Crystal	Functional	Remark	Interface separation energy [J m⁻²]
Pm-3m TbZn(110) on Pnma Ni2Si(100)	ML-r2SCAN+rVV10	this method failed a lab check	3.50
LaOF(001) on CuRhO₂(011̄2)	ML-r2SCAN+rVV10	this method failed a lab check	1.46
La₄O₄Se₃(100) on SnO₂(100), fit 2	ML-r2SCAN+rVV10	this method failed a lab check	0.89
Pm(0001) on CuAlTe₂(001)	ML-r2SCAN+rVV10	this method failed a lab check	2.20
Ni₃C(112̄3) on TaSb₂(101̄)	ML-r2SCAN+rVV10	this method failed a lab check	2.40
Nb₅N₆(101̄0) on TiGe₂(111)	ML-r2SCAN+rVV10	this method failed a lab check	2.75
I4/mcm TiSb2(101) on P63/mmc MoS2(0001)	ML-r2SCAN+rVV10	this method failed a lab check	0.43
Y₂C(101̄4) on Cu₂S(100)	ML-r2SCAN+rVV10	this method failed a lab check	2.40
R-3m Sb(0001) on Cmcm ZrGe2(021)	ML-r2SCAN+rVV10	this method failed a lab check	0.69
SrCuAs(0001) on hexagonal GaN(101̄0)	ML-r2SCAN+rVV10	this method failed a lab check	1.27
Cu₂CdSnTe₄(001) on BaSnO₃(110), fit 2	ML-r2SCAN+rVV10	this method failed a lab check	0.60
YSe(100) on hexagonal MoS₂(0001)	ML-r2SCAN+rVV10	this method failed a lab check	0.81
P21/m PbTi3O7(101) on P63/mcm Ti5Si3(10-11)	ML-r2SCAN+rVV10	this method failed a lab check	2.68
LiCl(100) on ZnSiAs₂(100)	ML-r2SCAN+rVV10	this method failed a lab check	0.18
I4/mmm NbPd3(112) on Pnma IrSi(011)	ML-r2SCAN+rVV10	this method failed a lab check	3.60
TiAlN₂(001) [rock salt (100)] on Al(111)	ML-r2SCAN+rVV10	this method failed a lab check	1.85
AlF₃(101̄4) on CaS(100)	ML-r2SCAN+rVV10	this method failed a lab check	0.75
Pm-3m NiAl(110) on Pm-3m TlBr(110)	ML-r2SCAN+rVV10	this method failed a lab check	0.63
Ti₂GaC(0001) on PbF₄(001)	ML-r2SCAN+rVV10	this method failed a lab check	6.72
NaCl(110) on AlN(112̄0)	ML-r2SCAN+rVV10	this method failed a lab check	0.71
Bi₂GeO₅(110) on Cu₂GeS₃(010)	ML-r2SCAN+rVV10	this method failed a lab check	1.03
Pm-3m FeCo(110) on Fm-3m Li3Sb(100)	ML-r2SCAN+rVV10	this method failed a lab check	1.59
SrMg(111) on WS₂(0001)	ML-r2SCAN+rVV10	this method failed a lab check	0.82
HfMo₂(100) on CsF(100), fit 2	ML-r2SCAN+rVV10	this method failed a lab check	0.98